Surrogate-model predictions

{"formula": "C2/m NbTe2(20-1)/P6/mmm LaCu2(0001) interface", "xc": "ML-estimated r2SCAN+rVV10", "work of separation [J/m²]": 1.67}
{"formula": "Pm-3m BaSnO3(110)/R-3m KNdS2(10-14) interface", "xc": "ML-estimated r2SCAN+rVV10", "work of separation [J/m²]": 1}
{"formula": "Pm-3m HoTl(110)/Fm-3m Co2MnGa(100) interface", "xc": "ML-estimated r2SCAN+rVV10", "work of separation [J/m²]": 3.17}
{"formula": "Li2O(110) with a Pd(001) overlayer", "xc": "ML-estimated r2SCAN+rVV10", "remark": "this method failed a lab check: a work of adhesion's change between two substrates", "work of separation [J/m²]": 1.43}
{"formula": "Im-3m V(111)/Im-3m Cr(110) interface", "xc": "ML-estimated r2SCAN+rVV10", "work of separation [J/m²]": 4.1}
{"formula": "P4_2/mnm Ti2N(210)/C2/m CoGe(001) interface", "xc": "ML-estimated r2SCAN+rVV10", "work of separation [J/m²]": 4.32}
{"formula": "Im-3 IrP3(100)/P-43m Cu3TaS4(100) interface", "xc": "ML-estimated r2SCAN+rVV10", "work of separation [J/m²]": 0.8}
{"formula": "Pnma TiB(001)/P4_2/mnm IrO2(101) interface", "xc": "ML-estimated r2SCAN+rVV10", "work of separation [J/m²]": 5.25}
{"formula": "P6_3/mcm Hf5Ge3(10-10)/Fm-3m SrTe(100) interface", "xc": "ML-estimated r2SCAN+rVV10", "remark": "this method failed a lab check: work of separation", "work of separation [J/m²]": 1.31}
{"formula": "Pd(001) on TiAl-ended Ti3AlN(111) (antiperovskite structure)", "xc": "ML-estimated r2SCAN+rVV10", "remark": "this method has passed no lab check, and failed one on pairs that react", "work of separation [J/m²]": 5.22}
{"formula": "I-43m Pd16S7(110)/Im-3 IrSb3(110) interface", "xc": "ML-estimated r2SCAN+rVV10", "remark": "this method failed a lab check: work of separation", "work of separation [J/m²]": 2.53}
{"formula": "P-4m2 AlInP2(112) [zincblende (110)] on P41212 MgAs4(101)", "xc": "ML-estimated r2SCAN+rVV10", "work of separation [J/m²]": 1.05}
{"formula": "Pm-3m LaMg(100) on Cmcm Sr3Sn2O7(100)", "xc": "ML-estimated r2SCAN+rVV10", "remark": "this method failed a lab check: work of separation", "work of separation [J/m²]": 1.68}
{"formula": "P6/mmm TiB2(10-12)/P-3m1 TiS2(0001) interface", "xc": "ML-estimated r2SCAN+rVV10", "remark": "this method failed a lab check: work of separation", "work of separation [J/m²]": 2.04}
{"formula": "P63/mmc TaS2(0001) on P63mc ZnO(0001)B", "xc": "ML-estimated r2SCAN+rVV10", "remark": "this method failed a lab check: work of separation", "work of separation [J/m²]": 0.77}
{"formula": "Y(0001) on BeO(10−10) (wurtzite structure)", "xc": "ML-estimated r2SCAN+rVV10", "remark": "this method failed a lab check: a work of adhesion's change between two substrates", "work of separation [J/m²]": 0.92}